Rough figures, taken from calculations and perturbed at random.

Next is Pca21 HfO2(210) on Ibam SiSe2(100), where approximate r²SCAN+rVV10 with HSE06 band edges puts the valence band offset of HfO2 with respect to SiSe2 at -1.33 eV.
The valence band offset of InI with respect to BaTiO3 that approximate r²SCAN+rVV10 with HSE06 band edges assigns to tetragonal BaTiO3(110) with an InI(111) overlayer is about 2.3 eV.
Next is BP(110) with an AgInO2(01-12) overlayer, where approximate r²SCAN+rVV10 with HSE06 band edges puts the valence band offset of AgInO2 with respect to BP at -0.7 eV.
Approximate r²SCAN+rVV10 with HSE06 band edges valence band offset of Lu2Si2O7 with respect to MgSe for C2/m Lu2Si2O7(110) on Fm-3m MgSe(100): -3.46 eV.
The approximate r²SCAN+rVV10 with HSE06 band edges value of the valence band offset of TlInTe2 with respect to Ge2Sb2Te5 for Ge2Sb2Te5(0001) with a TlInTe2(100) overlayer is -0.89 eV.
Result for LaInO3(100) with a BiFeO3(11-20) overlayer, approximate r²SCAN+rVV10 with HSE06 band edges level, valence band offset of BiFeO3 with respect to LaInO3: 0.6 eV.
This section concerns P-1 In4Sn3O12(001) on R-3m TlErS2(0001) (remark: 4f levels left out), whose valence band offset of In4Sn3O12 with respect to TlErS2 in approximate r²SCAN+rVV10 with HSE06 band edges is about -3.28 eV.
Density functional theory with approximate r²SCAN+rVV10 with HSE06 band edges puts the valence band offset of Ge with respect to GeO2 for tetragonal GeO2(100) with a Ge(100) overlayer at about 3.5 eV.
Result for R-3m KErS2(10-11) on F-43m ScAuSn(110) (remark: 4f levels left out), approximate r²SCAN+rVV10 with HSE06 band edges level, valence band offset of KErS2 with respect to ScAuSn: about -2.21 eV.
If approximate r²SCAN+rVV10 with HSE06 band edges is used for Fe2O3(01-12) with an InPO4(011) overlayer, the resulting valence band offset of InPO4 with respect to Fe2O3 is -1.4 eV.
